Neural-network predictions for possibly hypothetical materials.

With ML-r2SCAN, we obtain for Ba(As3)Cl (P21/m) (at a temperature of 300 K) a median speed of heat-carrying phonons of 1.7 km/s. Calculations on Na2In2SeS3 (Imma) (at a temperature of 300 K) with ML-r2SCAN+rVV10 yield a median speed of heat-carrying phonons of 2.3 km/s. With ML-r2SCAN+rVV10, we obtain for CsTe6Cl3 (R-3c) (at a temperature of 300 K) a median speed of heat-carrying phonons of 1.19 km/s. With ML-r2SCAN, we obtain for Cu2ZnHfTe2S2 (C2) (at a temperature of 300 K) a median speed of heat-carrying phonons of 1.8 km/s.